Estimates for ideal, clean interfaces

| formula | theory | remark | ideal work of separation [J/m^2] |
|---|---|---|---|
| tetragonal CuGaS2(110) covered by orthorhombic VB(010) | surrogate r2SCAN+rVV10 | this method failed a lab check: work of separation | 2.6 |